Q: What does ML-r2SCAN give for TiTa2SN4(001) surface (space group Pmma)?
A: The E_vac − E_VBM is 6.3 eV.

Task: estimate the ML-r2SCAN result for CuAl2O4(001) surface (space group Imma).
Answer: E_vac − E_VBM 7.4 eV

Q: What does ML-r2SCAN+U+rVV10 give for the (-241) surface of C6H24N4O8 (space group P-1)?
A: The E_vac − E_VBM is 5.7 eV.

Q: What does ML-r2SCAN give for Rh2Sn3S3(0001) surface (space group R-3)?
A: The E_vac − E_VBM is 5.1 eV.

Task: estimate the ML-r2SCAN+rVV10 result for Y2Br2Cl(211) surface (space group Iba2).
Answer: E_vac − E_VBM 3.8 eV

Q: What does ML-r2SCAN give for the (010) surface of Ta8YCl15 (space group C2/m)?
A: The E_vac − E_VBM is 4.5 eV.

Q: What does ML-r2SCAN give for Li3Ca2NbO6(110) surface (space group C2/m)?
A: The E_vac − E_VBM is 4.8 eV.

Task: estimate the ML-r2SCAN+rVV10 result for RbZrReN4(0001) surface (space group R-3m).
Answer: E_vac − E_VBM 3.8 eV